Sc(0001) on Zr-ended CaZrO3(010) (orthorhombic perovskite structure) | ML-r2SCAN+rVV10 | spacing: 1.4 Å
Y2Pt3AgAs4 in P-4m2 | ML-DFT (r2SCAN) | reflectance (450 nm): 48 %
NiTi3Sn2P6S24 in R3, rhombohedral | ML-r2SCAN+U shifted to the HSE06 gap | direct absorption at 589 nm: 8 per μm
cobalt tin silicide (Co3SnSi) in P-6m2, hexagonal | ML-DFT (r2SCAN) | plasmonic quality −ε1/ε2 at 633 nm: 0.1
SrCaMgP2 in Cmc21, interstitial N | ML-r2SCAN+rVV10, against HSE06's band edges | defect's deepest level, from the nearer band edge: 0.7 eV
intermetallic ScZn2Fe3Rh2 in Cmme, orthorhombic | ML-DFT (r2SCAN) | resistivity times mean free path along worst axis: 22 ×10⁻¹⁶ Ω m²
intermetallic BaRhIn in P21/m, monoclinic | ML-r2SCAN+rVV10 | lowest plasma frequency: 1.9 eV
PtSiO4 in Imma, orthorhombic | ML-DFT (r2SCAN) | Debye temperature of the mean phonon frequency: 941 K
intermetallic Y2Mg3Sn4 in P3, trigonal | ML-DFT (r2SCAN) | least unscreened plasma energy over polarisations: 1.7 eV
lutetium indium oxide (Lu5In3O12) in I212121, orthorhombic | ML-DFT (r2SCAN) | electron polaron mass: 0.5 m_e
gold nickel phosphide (AuNi2P) in R-3m, rhombohedral | ML-DFT (r2SCAN) | elastic constant (C44): 35 GPa
intermetallic V5Ni4Mn in P4/mmm, tetragonal | ML-DFT (r2SCAN) | bulk over shear modulus: 2.3